Crystal & Method & Remark & Average bond length d_avg [Å] \\
\hline
amorphous Mg11Se55Te34 & ML-r2SCAN+rVV10 & a learned potential made the glass & 2.552 \\
a-SiO2–Sc2O3–La2O3 (63.9 mol% SiO2, 21.8 mol% Sc2O3, 14.3 mol% La2O3) & ML-r2SCAN+rVV10 & a learned potential made the glass & 2.059 \\